The following values are all machine-learning estimates of the named functional's results, rather than calculations or measurements. Some random noise has been added.

For Al2O3 (C2/m) containing the Na-on-Al substitution and an interstitial Cr atom as nearest neighbours, we find the ML-HSE06 association energy (energy released on pairing, with all species neutral) to be about 7.9 eV.
The ML-HSE06 value of the pair binding energy for 4H-SiC containing the Bi_C substitutional defect and an extra O atom between lattice sites as nearest neighbours (remark: all defects neutral) is about 1.96 eV.
For Te substituting for As immediately neighbouring the Pt-on-B substitution in BAs, we find the ML-HSE06 defect binding energy (pair and separate parts all uncharged, positive means bound) to be about 0.8 eV.
For the binding energy (separated minus paired, all defects neutral) for the first-neighbour pair formed by an adsorbed Nb atom and an adsorbed C atom in monolayer MoTe2, the ML-HSE06 value is 1.4 eV.
At the ML-HSE06 level, the binding energy (neutral pair relative to its separate neutral parts, positive if bound) for a pair of adjacent defects in rutile GeO2 comprising a vacancy left by a missing Ge atom and Sc on the Ge sublattice is about -0.40 eV.
For reference, the ML-HSE06 defect-pair binding energy for an extra Co atom between lattice sites paired with the S-on-O substitution at nearest-neighbour distance in rutile TiO2 (remark: all defects neutral) is 0.8 eV.
ML-HSE06 pair stabilization energy (energy saved by combining two neutral defects into a neutral complex) for Ru occupying one Al site next to one F atom in place of a host O atom in α-Al2O3: about 1.3 eV.
If you need the binding energy (cost of moving the two defects far apart, all species neutral) for interstitial H next to one Mn atom in an interstitial position in polar orthorhombic HfO2, ML-HSE06 gives 0.64 eV.
In the ML-HSE06 description of the nearest-neighbour pair of an extra Au atom between lattice sites and the Ag interstitial in WS2 (P63/mmc) (remark: all defects neutral), the defect-defect binding energy is about 0.81 eV.
The short answer is that the ML-HSE06 neutral complex binding energy for a vacant Ge site directly beside Mo substituting for Ge in rutile GeO2 is about 3.6 eV.
Question: For the Na-on-Hf substitution and Ni substituting for Hf on neighbouring sites in HfSiO4, what is the binding energy (separated minus paired, all defects neutral) in ML-HSE06? Answer: 1.1 eV.
